Neural-network predictions (not first-principles results)

Calculations on PdKCsH2 (211) (I4mm) with ML-r2SCAN+rVV10 yield an IP of 2.4 eV.
Calculations on the (100) surface of RbKLi2O2 (Pcca) with ML-r2SCAN+rVV10 yield an IP of 2.0 eV.
Calculations on Nb2RuMg2O9 (11-20) (R3c) with ML-DFT-r2SCAN yield an IP of 5.9 eV.
Calculations on the (111) surface of EuI2 (Pbca) with ML-DFT-r2SCAN yield an IP of 3.7 eV.
With ML-DFT-r2SCAN, we obtain for the (110) surface of Gd2RuO6 (P212121) an IP of 5.3 eV.
With ML-r2SCAN+rVV10, we obtain for InLaSe3 (10-1) (P21/m) an IP of 5.8 eV.
With ML-DFT-r2SCAN, we obtain for TiGaSbO6 (11-22) (P312) an IP of 7.8 eV.
With ML-DFT-r2SCAN, we obtain for K4BN2Cl (012) (P-1) an IP of 2.0 eV.
With ML-r2SCAN+U, we obtain for CaNiHf2O6 (0001) (R-3) an IP of 5.4 eV.
With ML-r2SCAN+rVV10, we obtain for AlZnAsSe (01-18) (R3m) an IP of 5.7 eV.
Calculations on C20H15I2NO (001) (P-1) with ML-DFT-r2SCAN yield an IP of 5.2 eV.
With ML-DFT-r2SCAN, we obtain for the (31-2) surface of Y4N2Se2S (C2/m) an IP of 4.5 eV.
Calculations on the (001) surface of Sr4Ir2TeO12 (C2/m) with ML-DFT-r2SCAN yield an IP of 4.0 eV.
Calculations on AlMgSbTe (010) (Pmn21) with ML-r2SCAN+rVV10 yield an IP of 5.1 eV.
Calculations on YCeK2Se4 (001) (P2/m) with ML-r2SCAN+rVV10 yield an IP of 1.4 eV.
Calculations on the (0001) surface of SrCa2Al6C6 (P-3m1) with ML-DFT-r2SCAN yield an IP of 2.0 eV.
With ML-DFT-r2SCAN, we obtain for the (010) surface of Ba2AgO3 (Pbcm) an IP of 2.8 eV.
With ML-r2SCAN+rVV10, we obtain for the (001) surface of LiZnAs (I41/amd) an IP of 3.7 eV.
With ML-DFT-r2SCAN, we obtain for CuSi2N3 (010) (Cmc21) an IP of 4.9 eV.
With ML-DFT-r2SCAN, we obtain for the (101) surface of LiLuAl4C4 (P-1) an IP of 3.6 eV.
Calculations on VRbS2 (20-1) (C2/c) with ML-r2SCAN+rVV10 yield an IP of 3.4 eV.
Calculations on PbH2O (001) (Pnma) with ML-DFT-r2SCAN yield an IP of 5.1 eV.
With ML-r2SCAN+rVV10, we obtain for the (01-1) surface of SmAgUO5 (P-1) (remark: 4f levels left out) an IP of 5.9 eV.
Calculations on SnSO4 (011) (P-1) with ML-r2SCAN+rVV10 yield an IP of 6.3 eV.
With ML-r2SCAN+rVV10, we obtain for NbRbSe3 (013) (P212121) an IP of 5.2 eV.
Calculations on CuSi23O48 (1-10) (P1) with ML-DFT-r2SCAN yield an IP of 7.3 eV.
With ML-DFT-r2SCAN, we obtain for PbCeNa (210) (Pnma) an IP of 3.5 eV.
With ML-r2SCAN+rVV10, we obtain for Ba3B2Se6 (312) (C2/m) an IP of 4.7 eV.
With ML-r2SCAN+rVV10, we obtain for BaSbO2Cl (130) (Cmcm) an IP of 5.0 eV.
With ML-DFT-r2SCAN, we obtain for the (001) surface of AuTaO4 (C2/c) an IP of 7.2 eV.
With ML-r2SCAN+rVV10, we obtain for Ba3BSbN2 (110) (Pm-3m) an IP of 2.1 eV.
With ML-DFT-r2SCAN, we obtain for GeSe2 (001) (Pnma) an IP of 5.8 eV.